Rough figures, taken from calculations and perturbed at random.

For the hole barrier from In0.375Al0.625As0.625P0.375 into Al0.8125Ga0.1875As for In0.375Al0.625As0.625P0.375/Al0.8125Ga0.1875As on Al0.8125Ga0.1875As(110), the approximate HSE06 + SOC value is about -0.06 eV.
The approximate HSE06 + SOC value of the hole barrier from Si0.90625Sn0.09375 into Si0.84375Ge0.15625 for the junction between Si1−xSnx (x = 0.09375) and Si1−xGex (x = 0.15625) (substrate: Si0.84375Ge0.15625(001)) is about 0.2 eV.
For the junction between CdxMg1−xSe (x = 0.6875) and CdxMg1−xSe (x = 0.875) (substrate: GaSb(001)), the hole barrier from Cd0.6875Mg0.3125Se into Cd0.875Mg0.125Se expected from approximate HSE06 + SOC is 0.09 eV.
Here the hole barrier from β-In0.25Ga1.75O3 into β-Al0.75In0.25GaO3 for the junction between β-(InxGa1−x)2O3 (x = 0.125) and β-AlxIn1−xGaO3 (x = 0.75) (substrate: β-Ga2O3(001)) (remark: this method failed a lab check: barrier for holes) is given by approximate dielectric-dependent hybrid + SOC as -0.06 eV.
The approximate HSE06 + SOC result for the hole barrier from Si0.875Ge0.03125Sn0.09375 into Si0.375Ge0.625 of the junction between Si0.875Ge0.03125Sn0.09375 and Si1−xGex (x = 0.625) (substrate: Si(110)) is -0.1 eV.
This section concerns the junction between LaGaO3 and PbZrxGe1−xO3 (x = 0.5) (substrate: PbZr0.5Ge0.5O3(001)), whose hole barrier from LaGaO3 into PbZr0.5Ge0.5O3 in approximate dielectric-dependent hybrid + SOC is -0.95 eV.
For reference, the approximate HSE06 + SOC hole barrier from GaAs into GaAs0.75P0.25 for the junction between GaAs and GaAs1−xPx (x = 0.25) (substrate: GaAs(001)) is 0.28 eV.
In the approximate HSE06 + SOC description of the junction between Si1−xGex (x = 0.46875) and Si1−xGex (x = 0.625) (substrate: Si(001)), the hole barrier from Si0.53125Ge0.46875 into Si0.375Ge0.625 is -0.13 eV.
For the junction between GaSb and InxGa1−xAs (x = 0.9375) (substrate: GaSb(001)), approximate HSE06 + SOC gives the hole barrier from GaSb into In0.9375Ga0.0625As as 0.52 eV.
System: Si0.8125Ge0.1875/Si0.9375Sn0.0625 on Si0.75Ge0.25(001); functional: approximate HSE06 + SOC; hole barrier from Si0.8125Ge0.1875 into Si0.9375Sn0.0625: about 0.11 eV.
The table lists the approximate HSE06 + SOC hole barrier from In0.75Ga0.25P into InAs0.3125P0.6875 for the junction between InxGa1−xP (x = 0.75) and InAs1−xPx (x = 0.6875) (substrate: In0.9375Ga0.0625P(001)) as -0.03 eV.
This section concerns In0.3125Ga0.6875P/GaAs0.5625P0.4375 on GaAs(001), whose hole barrier from In0.3125Ga0.6875P into GaAs0.5625P0.4375 in approximate HSE06 + SOC is -0.45 eV.
The approximate HSE06 + SOC hole barrier from InAs0.9375Sb0.0625 into GaSb for the junction between InAs1−xSbx (x = 0.0625) and GaSb (substrate: InAs0.8125Sb0.1875(001)) is about -0.45 eV.
Next is CdSe0.6875Te0.3125/Hg0.6875Mg0.3125Se0.0625Te0.9375 on CdSe0.6875Te0.3125(110), where approximate HSE06 + SOC puts the hole barrier from CdSe0.6875Te0.3125 into Hg0.6875Mg0.3125Se0.0625Te0.9375 at about -0.4 eV.
The approximate HSE06 + SOC number for the hole barrier from Hg0.25Zn0.75Te into CdSe0.4375Te0.5625 of Hg0.25Zn0.75Te/CdSe0.4375Te0.5625 on Hg0.25Zn0.75Te(001) is about 0.53 eV.
